Values estimated by a neural network (not first-principles results):

formula; method; remark; result
BaTiO3/PbHfO3 on KTaO3(001); an ML model of a dielectric-dependent hybrid with spin–orbit coupling; this method failed a lab check; Ec(PbHfO3) - Ec(BaTiO3) 0.3 eV
LaLu0.5Al0.5O3–KTaO3 heterointerface (substrate: PbTiO3(001)); an ML model of a dielectric-dependent hybrid with spin–orbit coupling; this method failed a lab check; Ec(KTaO3) - Ec(LaAl0.5Lu0.5O3) -3.1 eV
CaSnO3–Y0.5La0.5ScO3 heterointerface (substrate: SrTiO3(001)); an ML model of a dielectric-dependent hybrid with spin–orbit coupling; this method failed a lab check; Ec(La0.5Y0.5ScO3) - Ec(CaSnO3) 2.1 eV
KTaO3–Ba0.5Sr0.5Sn0.75Ge0.25O3 heterointerface (substrate: PrScO3(001)); an ML model of a dielectric-dependent hybrid with spin–orbit coupling; this method failed a lab check; Ec(Ba0.5Sr0.5Sn0.75Ge0.25O3) - Ec(KTaO3) -0.6 eV
La0.5Y0.5Al0.75Sc0.25O3–YLu0.75Ga0.25O3 heterointerface (substrate: SrTiO3(001)); an ML model of a dielectric-dependent hybrid with spin–orbit coupling; this method failed a lab check; Ec(YGa0.25Lu0.75O3) - Ec(La0.5Y0.5Al0.75Sc0.25O3) -0.5 eV
PbHfO3/LaYO3 on Ba0.5Sr0.5Hf0.5Sn0.5O3(001); an ML model of a dielectric-dependent hybrid with spin–orbit coupling; this method failed a lab check; Ec(LaYO3) - Ec(PbHfO3) 2.8 eV
β-AlGa0.75In0.25O3–β-Ga0.5Al1.5O3 heterointerface (substrate: β-Al0.5Ga1.5O3(001)); an ML model of a dielectric-dependent hybrid with spin–orbit coupling; this method failed a lab check; Ec(β-Al1.5Ga0.5O3) - Ec(β-AlIn0.25Ga0.75O3) 0.8 eV
PbSn0.5Hf0.5O3–PbSn0.75Zr0.25O3 heterointerface (substrate: Sr0.5Pb0.5Zr0.75Sn0.25O3(001)); an ML model of a dielectric-dependent hybrid with spin–orbit coupling; this method failed a lab check; Ec(PbZr0.25Sn0.75O3) - Ec(PbHf0.5Sn0.5O3) 0.0 eV
PbSn0.5Hf0.5O3–Y0.5La0.5ScO3 heterointerface (substrate: LaLuO3(001)); an ML model of a dielectric-dependent hybrid with spin–orbit coupling; this method failed a lab check; Ec(La0.5Y0.5ScO3) - Ec(PbHf0.5Sn0.5O3) 2.1 eV
β-Al0.5In0.25Ga1.25O3/β-Al1.25In0.25Ga0.5O3 on β-Al0.75In0.25GaO3(010); an ML model of a dielectric-dependent hybrid with spin–orbit coupling; this method failed a lab check; Ec(β-Al1.25In0.25Ga0.5O3) - Ec(β-Al0.5In0.25Ga1.25O3) 0.5 eV
PbTiO3/PbHf0.5Ti0.5O3 on AgSbO3(001); an ML model of a dielectric-dependent hybrid with spin–orbit coupling; this method failed a lab check; Ec(PbHf0.5Ti0.5O3) - Ec(PbTiO3) 0.6 eV
AgNbO3–Sr0.5Ba0.5HfO3 heterointerface (substrate: AgNbO3(001)); an ML model of a dielectric-dependent hybrid with spin–orbit coupling; this method failed a lab check; Ec(Ba0.5Sr0.5HfO3) - Ec(AgNbO3) 2.6 eV